Estimates, from a fitted model

ML-estimated elastic stiffness c_12 [GPa]
Co0.99Mn0.01O2H2 | 57
Cs2FeCoO3 | 32
Co0.97Sn0.03 | 160
PdNb2O6 | 130
CdGa2 | 45
Fe0.8864Ni0.0566S | 50
Mo2O5F2 | 23
Ag0.93Ge0.07 | 80